Machine-learning estimates, not calculations

Calculations on BaTiO$_{3}$(100) (Amm2) covered by NiSb$_{2}$(110) (Pnnm) with ML-estimated r²SCAN+rVV10 (remark: this method failed a lab check: work of separation) yield a work of separation of 0.92 J/m².

With ML-estimated r²SCAN+rVV10, we obtain for SmRh(111) (Pm$\bar{3}$m) covered by NbN(10$\bar{1}$0) (P$\bar{6}$m2) a work of separation of 2.6 J/m².